Machine-learning estimates, not calculations

compound; space group; case; method; result
HfZrO4; Pc; C_Zr-Be_i complex, an ordered alloy; surrogate HSE06; binding energy (positive if they attract) (C_Zr(-2) + Be_i(+2) → C_Zr–Be_i(0)) 3.01 eV
In0.5Ga0.5As, with In and Ga in alternate (001) planes (the real alloy is mostly random); -; substitutional Mg on the Ga sublattice next to Si replacing a Ga atom; ML-estimated HSE06; pair binding energy (Mg_Ga(-1) + Si_Ga(+1) → Mg_Ga–Si_Ga(0)) 0.29 eV
4H-SiC; -; Be on Si's site next to interstitial N; ML-HSE06; binding energy (attraction positive) for Be_Si(0) + N_i(+2) → Be_Si–N_i(+2) 3.29 eV
zinc-blende GaSb; -; carbon in place of one gallium atom paired with a sodium atom at an interstitial site; ML-predicted HSE06; neutral complex dissociation energy 0.74 eV
monoclinic HfO2; -; substitutional Ag on the Hf sublattice paired with a F atom occupying an O site; ML-estimated HSE06; binding energy of the pair in charge state -1 1.14 eV
beta-Ga2O3; -; one F atom in an interstitial position adjacent to Be at an interstitial site; surrogate HSE06; stabilization energy of the pair in Be_i(+2) + F_i(-1) → Be_i–F_i(+1) 1.4 eV
zinc-blende ZnS; -; substitutional Cl on the S site paired with Cl on the S sublattice at nearest-neighbour distance; surrogate HSE06; binding energy of the +2 complex -0.31 eV
wurtzite AlN; P63mc; Mg on Al's site next to Sn on Al's site; estimated HSE06; binding energy associated with Mg_Al(-1) + Sn_Al(-1) → Mg_Al–Sn_Al(-2) -0.32 eV
germanium; -; single Zn atom replacing Ge next to the Te_Ge substitutional defect; ML-predicted HSE06; binding energy for all-neutral constituents 2.95 eV
α-quartz GeO2; P3121; Si on Ge's site next to interstitial vanadium (V, which isn't a vacancy); surrogate HSE; pair binding energy (positive = bound) for Si_Ge[0] + vanadium_i[+2] -> (Si_Ge–vanadium_i)[+2] 0.06 eV
bulk 2H-MoS2; -; H_i defect in the first coordination shell of La at a site normally held by Mo; ML-HSE06; fixed-charge binding energy (q = 0) 0.89 eV
α-quartz SiO2; -; nearest-neighbor pair of interstitial O and an extra, interstitial Cu atom; ML-estimated HSE06; binding energy of the -3 complex -0.59 eV
wurtzite GaN; P63mc; Y-on-Ga substitution next to a single S atom replacing N; ML-predicted HSE06; binding energy for E_F pinned at the valence band's top -0.15 eV
anatase TiO2; -; Y occupying one Ti site paired with Al at a site normally held by Ti at nearest-neighbour distance; ML-HSE06; binding energy (attraction positive) for Al_Ti(-1) + Y_Ti(-1) → Al_Ti–Y_Ti(-2) -0.01 eV
SiGe, ordered as zinc blende (the real alloy is random); -; silver atom occupying a germanium site next to boron in place of one silicon atom; surrogate HSE06; binding energy (Fermi level at mid-gap) 0.15 eV
MgO; Fm-3m; Ni replacing a Mg atom paired with interstitial C; ML-estimated HSE06; binding energy for E_F pinned at the valence band's top -1.07 eV
tetragonal rutile SnO2; -; nearest-neighbour configuration of the Cu interstitial and a single C atom replacing O; ML-HSE06; energy released by the reaction C_O(+4) + Cu_i(+1) → C_O–Cu_i(+5) -0.92 eV
c-In2O3; -; single Mn interstitial next to interstitial Ni; ML-predicted HSE06; complex binding energy with E_F at the conduction band's bottom 0.43 eV
monoclinic ZrO2; -; Ga_Zr-Re_Zr pair; surrogate HSE06; pair binding energy (Ga_Zr(0) + Re_Zr(+3) → Ga_Zr–Re_Zr(+3)) 0.36 eV
alpha-Al2O3; R-3c; V_Al defect and the Re-on-Al substitution side by side; estimated HSE06; binding energy of the complex formed via Re_Al(-1) + v_Al(-3) → Re_Al–v_Al(-4) -0.87 eV
crystalline InGaZnO4, with Ga and Zn ordered in rows; -; Ge-on-In substitution immediately neighbouring B substituting for Zn; surrogate HSE06; complex binding energy for total charge +2 -0.21 eV
sinoite (Si2N2O); -; C_i defect adjacent to Mg substituting for Si; ML-predicted HSE06; pair binding energy for a Fermi level at the conduction band's bottom -1.83 eV
cubic Sc2O3; Ia-3; Re on Sc's site next to Zr on Sc's site; ML-HSE06; binding energy associated with Re_Sc(+1) + Zr_Sc(+1) → Re_Sc–Zr_Sc(+2) -0.1 eV
zinc-blende GaP; -; complex of one Al atom in place of a host Ga atom and C at an interstitial site at nearest-neighbour separation; ML-estimated HSE06; binding energy (positive if they attract) (between neutral defects) 0.37 eV
zinc-blende GaAs; -; nearest-neighbour pair of substitutional C on the Ga site and Se on the As sublattice; surrogate HSE06; equilibrium binding energy at mid-gap -0.19 eV
cubic diamond (C); -; magnesium in place of one carbon atom paired with interstitial cobalt; ML-HSE06; binding energy of the neutral pair 5.14 eV
tetragonal SnO; -; Si on the Sn sublattice immediately neighbouring N at an interstitial site; surrogate HSE06; binding energy for E_F pinned at the conduction band's bottom 0.52 eV
wurtzite ZnO; -; Lu_Zn-Re_Zn complex; ML-estimated HSE06; binding energy of the complex formed via Lu_Zn(+1) + Re_Zn(+2) → Lu_Zn–Re_Zn(+3) -0.8 eV
2H-WS2; -; Hf substituting for W with the Mo-on-W substitution as its nearest neighbour; ML-predicted HSE06; binding energy (positive if they attract) (Hf_W(0) + Mo_W(0) → Hf_W–Mo_W(0)) -0.1 eV
diamond cubic Si; Fd-3m; nearest-neighbor pair of a Cl interstitial and Co at a Si site; ML-estimated HSE06; energy gain upon Co_Si(0) + Cl_i(+1) → Co_Si–Cl_i(+1) 0.82 eV
zinc-blende BAs; -; Cu on B's site next to Cu on B's site; ML-estimated HSE06; binding energy for E_F pinned at the valence band's top 0.35 eV
bulk 2H-WSe2; -; F at a Se site next to interstitial Co; surrogate HSE06; binding energy of the complex formed via F_Se(0) + Co_i(0) → F_Se–Co_i(0) 0.78 eV